Crystal	Space group	Case	Theory	VBM depth below vacuum [eV]
titanium sodium nitride (Ti₂NaN₃)	Immm, #71	(1 2 1) slab, from the bulk band edges	ML-HSE06	4.5
strontium palladium sulfide (Sr₂PdS₄)	Pnma, #62	(1 2 1) slab	ML-r²SCAN	4.6